B2LuOs3 (space group #191), B–Os antisite pair, charge: 0; ML-r2SCAN meta-GGA; energy to exchange two nearby atoms: 3.53 eV
Cs2F8PaRb (space group #119); ML-r2SCAN meta-GGA; estimated band gap: 5.12 eV
InO8SbSc2 (space group #65); ML-HSE06 hybrid DFT; estimated band gap: 1.95 eV
Mo(110) coating on TeO2(101) (paratellurite structure); ML-r2SCAN+rVV10 with HSE06 band edges; electron barrier: 1.77 eV
junction between In0.125Al0.6875Ga0.1875N and Al0.9375In0.0625N (substrate: GaN(0001)); ML-HSE06 + spin-orbit coupling (remark: this method failed a lab check); electron barrier from the first layer into the second: 0.61 eV
AlCd2LiTe4 (space group #218); ML-r2SCAN and r2SCAN+rVV10; electronic permittivity: 6.45
ML ZrS2 on a CoSi2(111) electrode; ML-r2SCAN+rVV10; unrelaxed work of separation: 0.63 J/m²
CTe3Zr5(311) surface (space group #25); an ML model of the study of adsorption in HSE06 (starting from r2SCAN's structures); adsorption energy of CO by HSE06: -2.62 eV
Ho3TaO7 (space group P1); ML-r2SCAN meta-GGA; energy of formation: -3.74 eV/atom
YScO3 (space group Pnma), Sc and Y on each other's sites, charge: 0; ML-r2SCAN meta-GGA; energy to exchange two nearby atoms: 1.53 eV
BaNiF6(11-20) on WO3(001); ML-r2SCAN+rVV10 with HSE06 band edges; valence offset (film less substrate): -2.13 eV
crystalline Tl3NiC4/ZrO2 gate stack, with 7 interfacial O atoms per nm²; ML-r2SCAN meta-GGA (remark: a learned potential made the glass; this method failed a lab check); effective work function: 4.62 eV
a-Zn33.9Hf10.7O55.4; ML-r2SCAN+rVV10 (remark: a learned potential made the glass); Young's modulus: 101 GPa
La3YZr4O14 (space group P2/c); ML-r2SCAN meta-GGA; static permittivity: 28.6
c-BN(110) on CoCr2O4(110), fit 2; ML-r2SCAN+rVV10 with HSE06 band edges; valence offset (film less substrate): -0.23 eV
monolayer SnSe2 on HfTe2; ML-r2SCAN+rVV10 with HSE06 band edges (remark: this method failed a lab check); electron barrier: 0.21 eV